Values estimated by a neural network for real and hypothetical materials:

Na3Y3Mg23Sb (P-4m2) by ML-r2SCAN meta-GGA → ωp 3.25 eV